Surrogate-model predictions

compound; theory; remark; result
tetragonal Sr2TiO4(001)/cubic ZnAl2O4(100) junction; ML-r2SCAN+rVV10; -; work of interfacial separation 2.04 J m⁻²
antiperovskite Ti3InN(100)/cation-ordered rock-salt Li3NbO4(100) junction; ML-r2SCAN+rVV10; this method failed a lab check: work of separation; work of interfacial separation 2.73 J m⁻²
hexagonal Ru(0001)/tetragonal MgH2(101) junction; ML-r2SCAN+rVV10; this method failed a lab check: work of separation; work of interfacial separation 2.39 J m⁻²
zircon-type HfSiO4(101)/chalcopyrite-type CuPN2(101) junction; ML-r2SCAN+rVV10; -; work of interfacial separation 1.41 J m⁻²
AlB2-type YbSi2(11-20)/tetragonal Zr2Si(211) junction; ML-r2SCAN+rVV10; -; work of interfacial separation 2.61 J m⁻²
cubic Ir(110)/cubic LuPd(110) junction; ML-r2SCAN+rVV10; -; work of interfacial separation 4.7 J m⁻²
interface between Al3Sc(111) and scheelite-type CaWO4(112); ML-r2SCAN+rVV10; this method failed a lab check: a work of adhesion's change between two substrates; work of separation (WoS) 0.87 J m⁻²
NaCl-type TbTe(100)/hexagonal TaB2(10-12) junction; ML-r2SCAN+rVV10; -; work of interfacial separation 1.96 J m⁻²
α-W(110)/cubic Rb2O(110) junction; ML-r2SCAN+rVV10; this method failed a lab check: work of separation; work of interfacial separation 1.25 J m⁻²
hexagonal TiSe(10-10)/cubic ZrB12(100) junction; ML-r2SCAN+rVV10; -; work of interfacial separation 1.79 J m⁻²
TiSi2(010) [Fddd]/tetragonal K2MgH4(001) junction; ML-r2SCAN+rVV10; this method failed a lab check: work of separation; work of interfacial separation 0.68 J m⁻²
fcc Pb(111)/monoclinic Ga2Se3(010) junction; ML-r2SCAN+rVV10; this method failed a lab check: work of separation; work of interfacial separation 0.7 J m⁻²
orthorhombic YSi(111)/cubic GeTe(100) junction; ML-r2SCAN+rVV10; this method failed a lab check: work of separation; work of interfacial separation 1.37 J m⁻²
tetragonal NbP(001)/rhombohedral HgIn(01-12) junction; ML-r2SCAN+rVV10; -; work of interfacial separation 2.55 J m⁻²
tetragonal ZrAl3(001)/tetragonal Cu2ZnSnSe4(001) junction; ML-r2SCAN+rVV10; this method failed a lab check: work of separation; work of interfacial separation 1.87 J m⁻²
interface between TiAl(101) and C-terminated tungsten carbide-type WC(0001); ML-r2SCAN+rVV10; this method has passed no lab check, and failed one on pairs that react; work of separation (WoS) 7.76 J m⁻²
trigonal IrGe4(0001)/tetragonal MnPd(110) junction; ML-r2SCAN+rVV10; -; work of interfacial separation 2.66 J m⁻²
rhombohedral RbTmO2(0001)/cubic ZnAl2O4(111) junction; ML-r2SCAN+rVV10; -; work of interfacial separation 1.51 J m⁻²
cubic CoGa(110)/hexagonal TlInS2(0001) junction; ML-r2SCAN+rVV10; this method failed a lab check: work of separation; work of interfacial separation 0.66 J m⁻²
monoclinic SrGa4O7(100)/orthorhombic SiSe2(100) junction; ML-r2SCAN+rVV10; -; work of interfacial separation 0.31 J m⁻²
trigonal Ta2C(0001)/rhombohedral LaCuO3(11-20) junction; ML-r2SCAN+rVV10; -; work of interfacial separation 5.74 J m⁻²
interface between Ce(001) and Zr-terminated orthorhombic perovskite-type SrZrO3(010); ML-r2SCAN+rVV10; this method failed a lab check: a work of adhesion's change between two substrates; work of separation (WoS) 1.76 J m⁻²
SiO2(100) [P4_12_12]/tetragonal BaTe2(112) junction; ML-r2SCAN+rVV10; -; work of interfacial separation 1.82 J m⁻²
bcc Cr(100)/orthorhombic CoGe2(111) junction; ML-r2SCAN+rVV10; -; work of interfacial separation 3.12 J m⁻²
tetragonal PdHg(101)/tetragonal SnO2(100) junction; ML-r2SCAN+rVV10; this method failed a lab check: work of separation; work of interfacial separation 0.78 J m⁻²
marcasite-type NiSb2(110)/α-Al(100) junction; ML-r2SCAN+rVV10; -; work of interfacial separation 2.15 J m⁻²
interface between Cr(110) and β-NaFeO2-type MgSiN2(100); ML-r2SCAN+rVV10; this method failed its lab check; work of separation (WoS) 2.87 J m⁻²
tetragonal LaOBr(001)/α-NdB3O6(10-1) junction; ML-r2SCAN+rVV10; -; work of interfacial separation 0.31 J m⁻²
α-Ga(001)/fcc Pd(100) junction; ML-r2SCAN+rVV10; -; work of interfacial separation 4.14 J m⁻²
cubic GaP(100)/monoclinic Ta2O5(110) junction; ML-r2SCAN+rVV10; -; work of interfacial separation 0.95 J m⁻²
monoclinic Y2Si2O7(110)/thortveitite-type In2Si2O7(110) junction; ML-r2SCAN+rVV10; -; work of interfacial separation 2 J m⁻²
I41md TaAs(103) on I4/mmm In(110); ML-r2SCAN+rVV10; -; work of interfacial separation 1.28 J m⁻²